Surrogate-model predictions

Within estimated r2SCAN+rVV10, P63/mmc PtSn(10-11)/P-3m1 SiTe2(10-10) is found to have a work of separation of 1.63 J/m2.
R-3m Sb2Te2Se(0001) on F-43m ZnS(111)B was studied in estimated r2SCAN+rVV10, where its work of separation equals 0.36 J/m2.
Within estimated r2SCAN+rVV10, P63/mmc Hf3Al3C5(0001)/Fm-3m ScSe(100) is found to have a work of separation of 1.42 J/m2.
Within estimated r2SCAN+rVV10, P63/mcm Ta5N6(0001)/Pa-3 PdSb2(111) is found to have a work of separation of 2.29 J/m2.
Within estimated r2SCAN+rVV10, P-62m Pt2Ge(11-21) on C2/m TaSb2(001) is found to have a work of separation of 3.19 J/m2.
Within estimated r2SCAN+rVV10, CuZn(110) in contact with MoO2(100) (remark: this method has passed no lab check, and failed one on pairs that react) is found to have a work of separation of 1.39 J/m2.
Within estimated r2SCAN+rVV10, C2/m NbAs2(001)/F-43m CdSe(110) (remark: this method failed a lab check: work of separation) is found to have a work of separation of 1.27 J/m2.
C2/m CoGe(001)/C2/c SrGa4O7(100) was studied in estimated r2SCAN+rVV10 (remark: this method failed a lab check: work of separation), where its work of separation equals 1.83 J/m2.
Within estimated r2SCAN+rVV10, P21/c MoO2(10-1)/P63/mmc Co(10-11) is found to have a work of separation of 2.34 J/m2.
Within estimated r2SCAN+rVV10, P6/mmm MgB2(10-11) on Immm Na2PtO2(001) (remark: this method failed a lab check: work of separation) is found to have a work of separation of 1.32 J/m2.
Within estimated r2SCAN+rVV10, Pm-3m PrCd(111)/P63/mmc Ti2GaC(0001) is found to have a work of separation of 2.75 J/m2.
Within estimated r2SCAN+rVV10, I4/mcm Mo5Si3(101)/P2/c InNbO4(010) (remark: this method failed a lab check: work of separation) is found to have a work of separation of 2.08 J/m2.
Within estimated r2SCAN+rVV10, P63/mmc Ru(0001)/F-43m ScAuSn(100) (remark: this method failed a lab check: work of separation) is found to have a work of separation of 3.07 J/m2.
Within estimated r2SCAN+rVV10, P21/m ZrTe3(10-1)/F-43m AlSb(110) (remark: this method failed a lab check: work of separation) is found to have a work of separation of 0.8 J/m2.
Pm-3m LuMg(100) on I41/a SrWO4(001) was studied in estimated r2SCAN+rVV10 (remark: this method failed a lab check: work of separation), where its work of separation equals 3.1 J/m2.
Within estimated r2SCAN+rVV10, P-31m Ta2N(10-10)/Pm-3m TbZn(110) is found to have a work of separation of 3.16 J/m2.
Within estimated r2SCAN+rVV10, Pbcn BiVO4(010)/P21/m ZrS3(001) is found to have a work of separation of 0.24 J/m2.
Within estimated r2SCAN+rVV10, Fm-3m Ag(111)/Pnma PtGe(011) is found to have a work of separation of 1.74 J/m2.
Within estimated r2SCAN+rVV10, Cmc21 MoP2(010)/P6222 TaGe2(10-11) is found to have a work of separation of 1.9 J/m2.
Fm-3m ThN(111)/Pm-3m NdB6(111) was studied in estimated r2SCAN+rVV10, where its work of separation equals 2.63 J/m2.
CuPd(110) in contact with VSi2(11−21) was studied in estimated r2SCAN+rVV10 (remark: this method has passed no lab check, and failed one on pairs that react), where its work of separation equals 3.52 J/m2.
I41/amd TbVO4(100)/P42/mnm Bi2MgO6(110) was studied in estimated r2SCAN+rVV10, where its work of separation equals 1.16 J/m2.
P63/mmc Ti2InN(0001)/P4/mmm FePd(001) was studied in estimated r2SCAN+rVV10, where its work of separation equals 4.64 J/m2.
C2/m TiO(001)/Pm-3m RuAl(110) was studied in estimated r2SCAN+rVV10, where its work of separation equals 3.34 J/m2.
Within estimated r2SCAN+rVV10, Zn(0001) in contact with polar orthorhombic hafnia-type HfO2(110) (remark: this method failed a lab check: a work of adhesion's change between two substrates) is found to have a work of separation of 1.04 J/m2.
I-42m Cu2CdSnTe4(001)/Pnnm RuAs2(101) was studied in estimated r2SCAN+rVV10, where its work of separation equals 1.28 J/m2.
Be(0001) in contact with TiAl-terminated Ti3AlN(111) was studied in estimated r2SCAN+rVV10 (remark: this method has passed no lab check, and failed one on pairs that react), where its work of separation equals 3.82 J/m2.
Fm-3m PtSn2(111) on R-3c Al2O3(01-12) was studied in estimated r2SCAN+rVV10 (remark: this method failed a lab check: work of separation), where its work of separation equals 0.55 J/m2.
Fe(110) on Ni2B(112) (CuAl2 structure) was studied in estimated r2SCAN+rVV10 (remark: this method has passed no lab check, and failed one on pairs that react), where its work of separation equals 4.68 J/m2.
Pm-3m ErMg(100) on Pnma La2TiO5(001) was studied in estimated r2SCAN+rVV10 (remark: this method failed a lab check: work of separation), where its work of separation equals 2.44 J/m2.
Within estimated r2SCAN+rVV10, Fd-3m Gd2Sn2O7(110)/P-3m1 La2O2S(0001) is found to have a work of separation of 0.94 J/m2.
Within estimated r2SCAN+rVV10, Cmc21 MoP2(111)/Pbca ZnSb(001) (remark: this method failed a lab check: work of separation) is found to have a work of separation of 1.25 J/m2.